Values estimated by a neural network for known or invented materials (not simulated directly):

Calculations on NaCe(SO4)2 [P-1, #2] with ML-DFT (r2SCAN) yield a hole mass of 43 m_e. With ML-r2SCAN+rVV10, we obtain for C8H18Cu2I2N2 [P2_1/c, #14] a hole mass of 6.3 m_e. Calculations on Cs3LiH4 [C2/m, #12] with ML-DFT (r2SCAN) yield a hole mass of 1.43 m_e. With ML-HSE06 with spin-orbit coupling where it matters, averaged at 300 K, over all directions, we obtain for Cu2MgRuTe2S2 [C2] (carriers: holes) a mean hole mass in HSE06 of 0.84 mₑ. With ML-DFT (r2SCAN), we obtain for barium orthostannate (Ba2SnO4) [P-1, #2] a hole mass of 6.3 m_e. With ML-r2SCAN+rVV10, we obtain for Cs2Sc2PaTe6 [C2/m, #12] a hole mass of 30.7 m_e. Calculations on CdHfO3·H2O [Amm2, #38] with ML-DFT (r2SCAN) yield a hole mass of 1.80 m_e. With ML-r2SCAN+rVV10, we obtain for Li6Ca3GeTe8 [P-1, #2] a hole mass of 0.81 m_e. With ML-DFT (r2SCAN), we obtain for Rb2Li14Pb3O14 [Immm, #71] a hole mass of 3.6 m_e. Calculations on Ba3In3P2Au3S13 [Pccm, #49] with ML-r2SCAN+rVV10 yield a hole mass of 1.50 m_e. Calculations on LaIr4Ge3P9 [R3, #146] with ML-DFT (r2SCAN) yield a hole mass of 0.36 m_e. With ML-r2SCAN+rVV10, we obtain for Rb2K3NaI6 [C2/m, #12] a hole mass of 2.78 m_e.